Calculated results with some random noise added

approximate HSE06 predicts that Y in place of one Hf atom beside a F atom occupying an O site in HfO2 [Pca21] has a E_B (neutral) of 5.65 eV.